Values estimated by a neural network for real and hypothetical materials.

Compound, Functional, Remark, Ideal work of separation (W_sep) [J/m²]
PbBr2 (001) (Pnma) with a MoS2 (0001) (R3m) overlayer, ML-r²SCAN+rVV10, this method failed a lab check, 0.3
ZnF2 (101) (P42/mnm) with a Cs (111) (Im-3m) overlayer, ML-r²SCAN+rVV10, this method failed a lab check, 0.8
Fm-3m HgF2(100) on I23 Bi12GeO20(100), ML-r²SCAN+rVV10, this method failed a lab check, 1.2
InGaSb2 (112) (P-4m2) [zincblende (110)] with a TaNi3 (100) (Pmmn) overlayer, ML-r²SCAN+rVV10, this method failed a lab check, 2.3
KPrS2 (0001) (R-3m) with a Na (110) (Im-3m) overlayer, ML-r²SCAN+rVV10, this method failed a lab check, 0.3
KHgF3 (110) (Pm-3m) with a BN (0001) (P63/mmc) overlayer, ML-r²SCAN+rVV10, this method failed a lab check, 0.3
I4/mmm Sr3Ti2O7(001) on P6/mmm NbB2(10-11), ML-r²SCAN+rVV10, this method failed a lab check, 1.1
CsO (011) (Immm) with a Li2O (111) (Fm-3m) overlayer, ML-r²SCAN+rVV10, this method failed a lab check, 0.2
Fm-3m BaO(100) on R-3m CdCN2(01-12), ML-r²SCAN+rVV10, this method failed a lab check, 0.6
Fm-3m LaSe(100) on Fd-3m Si(100), ML-r²SCAN+rVV10, this method failed a lab check, 1.7
ErSb (100) (Fm-3m) with a Ni3Sn4 (001) (C2/m) overlayer, ML-r²SCAN+rVV10, this method failed a lab check, 1.3
InGa3N4 (010) (Cm) [wurtzite (11-20)] with an YAlO3 (001) (Pnma) overlayer, ML-r²SCAN+rVV10, this method failed a lab check, 2.1
HfSe2 (0001) (P-3m1) with a LaRu2 (110) (Fd-3m) overlayer, ML-r²SCAN+rVV10, this method failed a lab check, 1.4
B (10-11) (R-3m) with a BaSe3 (100) (P-421m) overlayer, ML-r²SCAN+rVV10, this method failed a lab check, 2.2
"BP (111)B (F-43m) with a BaPdS2 (110) (Cmcm) overlayer, lattice match 2", ML-r²SCAN+rVV10, this method failed a lab check, 0.8
InGaO3 (11-20) (P63/mmc) with a ThGe (100) (Fm-3m) overlayer, ML-r²SCAN+rVV10, this method failed a lab check, 2.1
Fm-3m SrTe(100) on Fm-3m LaP(100), ML-r²SCAN+rVV10, this method failed a lab check, 0.6
NaN3 (01-12) (R-3m) with a CdCN2 (01-12) (R-3m) overlayer, ML-r²SCAN+rVV10, this method failed a lab check, 0.5
MgBr2 (0001) (P-3m1) with a TiTe2 (0001) (P-3m1) overlayer, ML-r²SCAN+rVV10, this method failed a lab check, 0.2
"CaO (100) (Fm-3m) with a ZrO2 (111) (P21/c) overlayer, lattice match 2", ML-r²SCAN+rVV10, this method failed a lab check, 0.9
Si3N4 (10-10) (P63/m) with a TiC (100) (Fm-3m) overlayer, ML-r²SCAN+rVV10, this method failed a lab check, 2.0
CaPdF6 (01-12) (R-3) with a BaAg5 (0001) (P6/mmm) overlayer, ML-r²SCAN+rVV10, this method failed a lab check, 3.6
I-4 Cu2ZnSnS4(001) on R-3m NaInSe2(10-14), ML-r²SCAN+rVV10, this method failed a lab check, 0.7
B6P (01-12) (R-3m) with a Sc2C (0001) (P-3m1) overlayer, ML-r²SCAN+rVV10, this method failed a lab check, 3.9
Ca4Sb2O (001) (I4/mmm) with a Sb2Te (0001) (P-3m1) overlayer, ML-r²SCAN+rVV10, this method failed a lab check, 0.5
PdSb2 (100) (Pa-3) with a ZnTe (100) (F-43m) overlayer, ML-r²SCAN+rVV10, this method failed a lab check, 0.8
InP (111)B (F-43m) with a MoSe2 (0001) (P63/mmc) overlayer, ML-r²SCAN+rVV10, this method failed a lab check, 0.4
P21/m HfS3(001) on C2/c NdNbO4(110), ML-r²SCAN+rVV10, this method failed a lab check, 0.4
Fm-3m Ag(111) on P63/mmc LiO(0001), ML-r²SCAN+rVV10, this method failed a lab check, 0.7
YNiSb (110) (F-43m) with a Lu2O3 (110) (Ia-3) overlayer, ML-r²SCAN+rVV10, this method failed a lab check, 1.3
"ZnIn2Te4 (001) (I-4) with a La (0001) (P63/mmc) overlayer, lattice match 2", ML-r²SCAN+rVV10, this method failed a lab check, 2.1
V2O5 (001) (P21/m) with a Ta2Ni (101) (I4/mcm) overlayer, ML-r²SCAN+rVV10, this method failed a lab check, 4.3